A fitted model's guesses for known or invented materials.

According to ML-r2SCAN, Ga2PtS4 in Fd-3m, cubic has a ħω_p of 2.40 eV.

According to ML-r2SCAN+rVV10, a PtTe contact to ML GaSe has an unrelaxed interfacial cleavage energy of 0.28 J/m².

According to ML-r2SCAN, the (110) surface of PdSc2WMo4 in Fd-3m has a γ_surf of 2.36 J/m².

At the ML-r2SCAN level, crystalline Al3W in contact with HfSiO4, with 7 interfacial O atoms per nm² (remark: a learned potential made the glass; this method failed a lab check) shows an effective work function of 3.84 eV.

At the ML-r2SCAN+rVV10 level, the AgIO3 homobilayer (remark: this method failed a lab check) shows a W_sep of 0.739 J/m².

At the ML-r2SCAN+rVV10 with HSE06 band edges level, orthorhombic CaPtO3(001) deposited on rhombohedral UO2F2(0001) shows a valence band lineup (CaPtO3 measured from UO2F2) of 2.24 eV.

At the ML-r2SCAN level, HfBeB in P-6m2, hexagonal shows a predicted electronic band gap of 0.00 eV.

At the ML-r2SCAN+rVV10 level, Ca2Cd3TeSe4 in I-4m2, tetragonal shows a bulk modulus of 41.4 GPa.

At the ML-r2SCAN level, amorphous (SiO2)0.883(Y2O3)0.117 (remark: a learned potential made the glass) shows a formation energy E_f of -3.09 eV per atom.

At the ML model of a dielectric-dependent hybrid + spin-orbit coupling level, Sr0.5Pb0.5TiO3/PbTi0.75Ge0.25O3 grown on SrTiO3(001) (remark: this method failed a lab check) shows a valence band lineup (Sr0.5Pb0.5TiO3 measured from PbTi0.75Ge0.25O3) of 0.03 eV.

According to ML-r2SCAN, Mg2Tl4Sn3O10 in Pbam, orthorhombic (absolute temperature 300 K) has an isotopically pure lattice thermal conductivity of 1.48 W/(m·K).

At the ML-r2SCAN level, a (1 1 0)-oriented surface of Sc2ZrAu2 in P4/mbm, tetragonal shows a workfunction of 3.61 eV.

At the ML-r2SCAN+rVV10 level, Cs2MgSc2ZnCl12 in P-31c, trigonal (absolute temperature 300 K) shows an isotopically pure lattice thermal conductivity of 0.62 W/(m·K).

According to ML-r2SCAN, TlCu2AsS4 in Ama2, orthorhombic (temperature: 300) has a mean κ_lat at 300 K with no phonon–isotope scattering (r2SCAN phonon BTE) of 0.53 W/(m·K).

At the ML-r2SCAN with HSE06 band edges level, the point defect H_i in ZnSb in Pbca, orthorhombic (under the most favorable growth conditions for the defect) (remark: further charges may be stable) shows a formation energy for E_F in the middle of the band gap of 1.66 eV.

At the ML-HSE06 level, Cs2TlIn3F12 in Cmce (remark: without LO-TO splitting) shows a highest-frequency Γ mode without LO–TO splitting of 550 1/cm.